Estimates for ideal, clean interfaces

Compound	Method	Remark	Work of separation (WoS) [J/m^2]
Pm-3m LaB6(111) on Pm-3m PdCu3(111)	ML-r2SCAN+rVV10	-	2.27
R-3m NaTmS2(10-14) on P-43m Cu3TaSe4(100)	ML-r2SCAN+rVV10	-	0.8
Pm-3m SmRh(111)/Pm-3m ZrRu(100) stack	ML-r2SCAN+rVV10	-	3.95
P4_2/mnm MoO2(101)/P6_3/mmc Cr2AlC(0001) stack	ML-r2SCAN+rVV10	-	3.61
I4_1md NbP(103)/R-3m LaCuO2(11-20) stack	ML-r2SCAN+rVV10	this method failed a lab check: work of separation	0.9
P63/mcm Ti5Si3(10-10) on P63/mmc NbSe2(0001)	ML-r2SCAN+rVV10	-	2.83
Fm-3m SnF3(111) on P63mc AlN(0001)A	ML-r2SCAN+rVV10	-	2.33
Cmcm ZrSi2(021)/Immm V3B4(001) stack	ML-r2SCAN+rVV10	-	4.19
Fddd TiSi2(010)/P4/nmm LaOF(100) stack	ML-r2SCAN+rVV10	this method failed a lab check: work of separation	1.03
P-3m1 Ta2C(0001) on R-3m TlBiS2(0001)	ML-r2SCAN+rVV10	this method failed a lab check: work of separation	0.84
P63/mmc Ru(0001) on F-43m AlP(111)A	ML-r2SCAN+rVV10	this method failed a lab check: work of separation	2.82
Fm-3m Pb(110)/P6_3mc AlN(10-10) stack	ML-r2SCAN+rVV10	this method failed a lab check: work of separation	1.06